Approximate values from a learned model for real and hypothetical materials

Ni2ScSbO6 (#146) by ML-r2SCAN+U -> valence-band hole effective mass 7.3 m₀
amorphous In23.4Ge11.5Zn3.5O61.6 by ML-r2SCAN+rVV10 (remark: a learned potential made the glass) -> energy of formation from the elements -1.77 eV/atom
Y2SnSe4 (Pmm2), Nb on Sn's site by ML-r2SCAN+rVV10 with HSE06 band edges (remark: further charges may be stable) -> ε(1+/0) − Ev 0.50 eV
cubic La2O3 (110)/cubic SrTl (110) interface by ML-r2SCAN+rVV10 (remark: this method failed a lab check) -> work of separation 1.14 J m⁻²
LaMgOs2Ge2(0001) surface (#164) by ML-RPBE -> nitrogen adsorption energy calculated with the RPBE functional -0.50 eV
Li2Mg2Zr(11-20) surface (#166) by ML-r²SCAN -> surface energy per unit area 0.83 J m⁻²
cubic PrPt2 (110)/orthorhombic PtSi (100) interface by ML-r2SCAN+rVV10 (remark: this method failed a lab check) -> work of separation 3.46 J m⁻²
amorphous Si63H27Ga10 oxide by ML-r²SCAN (remark: a learned potential made the glass) -> static dielectric constant 4.42
ML MoTe2 on an AuIn2 (111) electrode by ML-r2SCAN+rVV10 with HSE06 band edges (remark: this method failed a lab check) -> n-type SBH 0.53 eV
NbIr3 on top of InP (001) by ML-r²SCAN -> interfacial energy γ 0.87 J m⁻²
Sc11Al15Ni3Ag2 (#139) by ML-r²SCAN -> estimated electronic band gap 0.00 eV
RaCaV8O16 (Pmmm) by ML-r2SCAN+U and HSE06 -> electronic part of the relative permittivity (εel) 6.03
La4Ac2O9 (P1) by ML-r2SCANh -> εs 19.6
V3S(221) surface (#223) by ML-r²SCAN -> work function 3.77 eV
HfSc4Sn2As3P (Immm) by ML-r²SCAN -> compression modulus 87 GPa
ZrO2 with a crystalline HfLu overlayer by ML-r²SCAN (remark: a learned potential made the glass) -> W_sep (unrelaxed) 5.09 J m⁻²
PdAs2S4 (#143) by ML-r2SCAN+rVV10 -> formation enthalpy -0.19 eV/atom
ZrB2 (#191) by ML-r2SCAN, quasi-harmonic to first order -> r²SCAN orientation-averaged coefficient of linear thermal expansion at 300 K 5.0 ×10⁻⁶ K⁻¹
SrRu(100) surface (#136) by ML-BEEF-vdW, on RPBE's structures -> BEEF-vdW-computed energy of adsorption for OOH 1.39 eV
interface of InAsP (P content 56.25%) with In0.75Al0.25As0.5625P0.4375 on InP(001) by ML-HSE06 + SOC (remark: this method failed a lab check) -> valence band offset Ev(InAs0.4375P0.5625) − Ev(In0.75Al0.25As0.5625P0.4375) 0.13 eV
ordered ZnTe0.8Se0.2 (#144) by ML-r²SCAN (remark: without LO-TO splitting) -> ω_max(Γ) 213 cm-1
amorphous Ge15In6S79 by ML-r2SCAN with HSE06's shift (remark: a learned potential made the glass; this method failed a lab check) -> estimated optical gap E_opt from Tauc extrapolation 2.29 eV
Fe3V2Si4 (Cmcm) by ML-r²SCAN -> mean linear CTE at 300 K 9.2 ×10⁻⁶ K⁻¹
LiScTe2 (P3m1), Li vacancy by ML-HSE (remark: further charges may be stable) -> ε(0/1-) − Ev 0.05 eV